1. junction between Ge and In0.125Al0.875P0.9375Sb0.0625 (substrate: Al0.5Ga0.5P(001)): ML-HSE06 with spin–orbit coupling (remark: this method failed a lab check) electron barrier from the first layer into the second -0.38 eV
2. ZrRu (100)/CaS (100) stack: ML-r2SCAN+rVV10 with HSE06 band edges (remark: this method failed a lab check) electron barrier 0.63 eV
3. Ag0.89Si0.07Sn0.04 metallic glass: ML-r2SCAN+rVV10 (remark: a learned potential made the glass) formation energy 0.05 eV/atom
4. NaUAgPbSe4 [Cm, #8], (13-1) facet, from the bulk band edges: ML-hybrid DFT (HSE06) ionization potential 5.26 eV
5. CaTm2O4 [Cmcm, #63]: ML-hybrid DFT (HSE06) (remark: 4f levels left out) estimated band gap 4.78 eV
6. Ta2Ga2Al [C2/c, #15]: ML-DFT (r2SCAN) bulk modulus 165 GPa
7. Pb (111)/arsenene monolayer contact: ML-r2SCAN+rVV10 with HSE06 band edges (remark: this method failed a lab check) electron barrier 0.59 eV
8. HfSn3O8 [P-1, #2], O vacancy migration, ion charge: -2, path: the easiest: ML-HSE06 on a learned potential's paths migration barrier 1.14 eV
9. TiScC2 [R-3m], (11-20) surface: ML-DFT (PBEsol) work function 3.95 eV
10. dysprosium orthoniobate [C2/c, #15], C incorporated on the O sublattice: ML-r2SCAN with HSE06 band edges (remark: further charges may be stable; 4f levels left out) transition level above valence band (0/-1) 3.12 eV
11. Cs12Zr2Au18S21 [Pban]: ML-DFT (r2SCAN) mean lattice thermal conductivity with one isotope of each element at 300 K by the Boltzmann equation in r2SCAN 0.35 W/(m K)
12. Na2S (111) deposited on ScN (100): ML-r2SCAN+rVV10 (remark: this method failed a lab check) work of separation 0.39 J/m²
13. NaSbTeO6 [P-31c], (10-12) surface: ML-DFT (r2SCAN) surface energy 0.86 J/m²
14. ordered Cd0.5Zn0.5Se0.5Te0.5 [R3m, #160], (11-20) facet, from the bulk band edges: ML-hybrid DFT (HSE06) ionization potential 5.74 eV
15. Cd (10-10)/BiOI monolayer contact: ML-r2SCAN+rVV10 with HSE06 band edges (remark: this method failed a lab check) electron barrier -0.42 eV
16. Pu3Al2O [P4132, #213]: ML-DFT (r2SCAN) bulk modulus 77 GPa